Estimates, from a fitted model

At 300 K, the cesium indium aluminum sulfide CsIn₀.₈Al₀.₂S₂ has an ML-estimated bandgap of 3.41 electronvolts.
What's the ML-estimated bandgap of Ga₂AgSbTe₂? It's 0.52 eV.
Keep in mind that the ML-estimated energy gap of the lithium gallium copper oxide Li₀.₉GaCu₀.₁O₂ is 3.32 electron-volts.
Cs₂Na₂Si₅O₁₂ (RT): ML-estimated energy gap = 5.97 eV